All results below come from a machine-learned surrogate that estimates what the named method would give; none is a calculation or measurement. Some random noise has been added.

The ML-estimated HSE06 number for the binding energy of a defect pair in Ge (Fd-3m) with Pd at a site normally held by Ge next to the W_i defect (remark: all defects neutral) is about 2.2 eV.
The ML-estimated HSE06 number for the sequential binding energy (energy with which the preformed neutral cluster holds one further neutral interstitial) of the defect in Ge (Fd-3m) made by adding the B interstitial to the vacancy-dopant cluster Mg2V is about 2.74 eV.
Entry for an extra O atom between lattice sites held at a dopant-vacancy complex of composition BiV in Si (Fd-3m): ML-estimated HSE06 interstitial trapping energy (energy before capture minus energy after, neutral charge states throughout) = 1.79 eV.
Result for the Nb-on-Ge substitution as a nearest neighbour of substitutional Ta on the Si site in SiGe (remark: all defects neutral), ML-estimated HSE06 level, pairwise binding energy: 2.3 eV.
We consider O at an interstitial site attached to the vacancy-dopant cluster Mg2V in germanium (remark: all defects neutral), for which the ML-estimated HSE06 interstitial trapping energy is 2.8 eV.
System: silicon containing an interstitial Fe atom attached to a monovacancy with three Sb substituted in its first shell (remark: all defects neutral); functional: ML-estimated HSE06; interstitial trapping energy: 2.0 eV.
This section concerns Cu at an interstitial site held at a vacancy whose nearest neighbours include three Sb in germanium, whose capture energy (drop in energy on adding one neutral interstitial to the neutral cluster) in ML-estimated HSE06 is 2.4 eV.
The ML-estimated HSE06 trapping energy (energy released when the neutral cluster binds one more neutral interstitial) for Au at an interstitial site added to a vacancy decorated with four Bi on adjacent substitutional sites in Si is about 0.8 eV.
Next is substitutional Cu on the Ge site and the F-on-Ge substitution side by side in SiGe (F-43m), where ML-estimated HSE06 puts the pair binding energy (energy of the isolated neutral defects minus that of the neutral pair) at 0.88 eV.
Turning to N at an interstitial site with Mo occupying one Si site as its nearest neighbour in silicon, the ML-estimated HSE06 neutral-pair binding energy (positive when the pair is more stable than its separate neutral parts) amounts to 2.16 eV.
The short answer is that the ML-estimated HSE06 defect-defect binding energy for a single Br atom replacing Si and C occupying one Si site on neighbouring sites in SiGe, ordered as zinc blende (the real alloy is random) (remark: all defects neutral) is about 0.6 eV.
The neutral-interstitial binding energy for a vacancy whose nearest neighbours include three S in Ge (Fd-3m) with the Li interstitial attached, according to ML-estimated HSE06, is 1.9 eV.
As for the defect in Ge made by adding the Mn interstitial to the vacancy-centred In3V cluster, the interstitial detachment energy (cost of moving the added interstitial far from the cluster, all species neutral) with ML-estimated HSE06 comes out at 2.4 eV.
The neutral binding energy (referenced to the two isolated neutral defects, positive if pairing is favoured) for the first-neighbour pair formed by Nb at an interstitial site and the Zr-on-Si substitution in SiGe, according to ML-estimated HSE06, is 1.45 eV.
[ML-estimated HSE06] The defect-pair binding energy for the nearest-neighbour configuration of an extra Zr atom between lattice sites and Cr occupying one Ge site in germanium (remark: all defects neutral) is about 2.0 eV.
Note that the ML-estimated HSE06 binding energy of the added interstitial for Zn at an interstitial site attached to a vacancy decorated with two P on adjacent substitutional sites in Si (remark: all defects neutral) is 5.0 eV.
